ML estimates for real and hypothetical materials (not calculations):

Calculations on Co3K4F12 (C2/m) with ML-r²SCAN+U yield an average electron effective mass of 34 mₑ.
With ML-r²SCAN, we obtain for CuH14C14SN7 (P1) an average electron effective mass of 5.9 mₑ.